Estimates, from a fitted model

# ML-estimated θ_D [K]; ML-estimated thermal conductivity [W/(m K)]; ML-estimated volume per atom [Å³]
Er2Ru3Sb2 (erbium ruthenium antimonide) | 270 10.8 19.23
PbSe0.97S0.03 (Fm-3m) | 160 1.59 28.6
Ba0.85Ir4As11.8Sb0.2 | 310 4.51 19.12
AsCeMnO5Si2 | 410 3.37 14.24
RbLaI4 (rubidium lanthanum iodide) | 110 0.52 45.5
HfCrGe (hafnium chromium germanide) | 360 8.7 16.13
intermetallic Eu5In3 (P6_3/mcm) | 160 1.25 35.0
WTe2GeS8 | 200 1.39 24.8
LaAsAu | 240 1.67 23.5
Ti3Bi2S2 (titanium bismuth sulfide) (C2/m) | 250 2.12 20.7
SmCuN2 (P4/nmm) | 380 12.6 12.89
Co6InO8 (cobalt indium oxide) | 460 5.01 10.40
BaTe4 (barium telluride) | 160 3.00 35.7
YGe2Ir3 | 330 14.6 16.66
intermetallic NiPb2 | 170 24.9 21.4
CaNiBO4 | 500 4.69 10.66
intermetallic TbZnGa | 330 20.2 20.3
V2Pd3S2 (vanadium palladium sulfide) | 270 1.72 14.92
Al4O (aluminum oxide) (P2_1/c) | 510 24.6 15.90
intermetallic La11Pd4Ga9 | 210 2.06 25.6
TbSb2Pt | 210 10.9 23.1
YO2Ge2 | 340 14.5 16.41
La2KSe6 | 200 2.79 28.6
intermetallic SrGa13 | 270 24.0 19.49